# Values estimated by a neural network for real and hypothetical materials (not first-principles results)

At the ML-DFT (r2SCAN) level, Ta solute in Al at 500 K shows a free energy of segregation to grain boundaries of -0.3 eV.
At the ML-DFT (r2SCAN) level, Sr in hcp Co at 750 K shows a free energy of segregation to grain boundaries of -1.8 eV.
According to ML-DFT (r2SCAN), Sr solute in Cu at 450 K has a free energy of segregation to grain boundaries of -2.0 eV.
At the ML-DFT (r2SCAN) level, P solute in Cu at 750 K shows a free energy of segregation to grain boundaries of -0.8 eV.
At the ML-DFT (r2SCAN) level, Br solute in Cu at 550 K shows a free energy of segregation to grain boundaries of -1.1 eV.
At the ML-DFT (r2SCAN) level, Si-doped hcp-Co at 900 K shows a free energy of segregation to grain boundaries of -0.2 eV.
According to ML-DFT (r2SCAN), Ba solute in Co at 900 K has a free energy of segregation to grain boundaries of -2.2 eV.
At the ML-DFT (r2SCAN) level, Hg solute in Al at 900 K shows a free energy of segregation to grain boundaries of -0.4 eV.
According to ML-DFT (r2SCAN), Sn-doped hcp-Co at 600 K has a free energy of segregation to grain boundaries of -0.6 eV.
At the ML-DFT (r2SCAN) level, Mo solute in Al at 400 K shows a free energy of segregation to grain boundaries of -0.4 eV.
At the ML-DFT (r2SCAN) level, La-doped hcp-Co at 400 K shows a free energy of segregation to grain boundaries of -1.8 eV.
According to ML-DFT (r2SCAN), Fe solute in Cu at 850 K has a free energy of segregation to grain boundaries of -0.1 eV.
At the ML-DFT (r2SCAN) level, Cl solute in Al at 550 K shows a free energy of segregation to grain boundaries of -1.4 eV.
According to ML-DFT (r2SCAN), Zn solute in Co at 900 K has a free energy of segregation to grain boundaries of -0.2 eV.
At the ML-DFT (r2SCAN) level, Bi in Ti at 900 K shows a free energy of segregation to grain boundaries of -0.4 eV.
At the ML-DFT (r2SCAN) level, Nb in Au at 900 K shows a free energy of segregation to grain boundaries of -0.2 eV.
According to ML-DFT (r2SCAN), Ba solute in Pt at 900 K has a free energy of segregation to grain boundaries of -1.9 eV.
According to ML-DFT (r2SCAN), W solute in Ta at 900 K has a free energy of segregation to grain boundaries of -0.1 eV.
According to ML-DFT (r2SCAN), Pb solute in Ir at 600 K has a free energy of segregation to grain boundaries of -1.3 eV.
According to ML-DFT (r2SCAN), Ca solute in Al at 550 K has a free energy of segregation to grain boundaries of -1.1 eV.
According to ML-DFT (r2SCAN), O solute in Co at 500 K has a free energy of segregation to grain boundaries of -1.0 eV.
At the ML-DFT (r2SCAN) level, As solute in Ni at 800 K shows a free energy of segregation to grain boundaries of -0.6 eV.
At the ML-DFT (r2SCAN) level, Li solute in Cu at 850 K shows a free energy of segregation to grain boundaries of -0.2 eV.
According to ML-DFT (r2SCAN), Bi in Cu at 900 K has a free energy of segregation to grain boundaries of -1.0 eV.